Estimates, from a fitted model

For each compound: ML-estimated energy of formation [eV/atom]; ML-estimated Debye temperature [K]; ML-estimated average volume per atom [Å³]
K₂LiErF₆ | -3.65 340 14.5
Ca₀.₄₈In₀.₅₂F₂.₃ | -3.34 340 14.0
K2O3 | -1.09 280 17.9
Ca₄Cd₃Li₂Sn₄ | -0.53 250 26
YFeAl₃ | -0.46 460 17.1
RbBrO₄ | -0.50 190 18.1
YSbO4 | -2.70 470 12.6
Cs₂H₈SO₄ | -1.14 220 13.7
YbAg₅ | -0.17 210 19.8
Mo0.92Cr0.08N0.94 | -0.50 620 10.1
LiPdF₃ (space group Pnma, #62) | -2.19 350 11.5
BaAsF₅ | -3.09 240 16.6
MoC | -0.19 760 10.3
Ru₂Y | -0.26 260 17.7
B₃O₄Cl | -2.37 450 13.2
Ce13Sm2 (space group P-1) | -0.08 140 33
Co6.3Mo6.7 | -0.03 430 13.0
Na₃Ag₄PO₅ | -1.34 260 14.7
Cd3AsSe4Br (space group P63mc) | -0.55 170 27
Mg₀.₁₉Ga₁.₈₁O₃ | -2.34 560 10.5
ZrI | -0.89 190 29
La₂CdO₄ | -3.02 340 16.2
Cs₅AuO₄ | -1.21 140 27
GdCo | -0.17 230 20
Sr₂MgSO₆ (space group I4/m, #87) | -2.75 530 11.5
GdO | -3.13 370 14.8
V₄SiNi₂H₁₆O₂₂ | -1.58 470 9.4
BaV₂S₆ (space group C222, #21) | -1.17 230 23
ZnH₂Cl₂Se | -0.82 190 20
Ce₂Mg | -0.08 160 32
Cd2HgS3 | -0.58 190 25
Ag₃P (space group P6₃/mmc, #194) | 0.02 200 17.2